Task: estimate the ML-r²SCAN result for non-crystalline Si–Hf–O–N (27.8 at.% Si, 7.9 at.% Hf, 50.2 at.% O and 14.1 at.% N) (remark: a learned potential made the glass).
Answer: static k value 7.0

Q: What does ML-r²SCAN+U give for Fe2Ge4LaO14Pr [#134] (remark: without LO-TO splitting)?
A: The top zone-centre optical mode is 873 cm-1.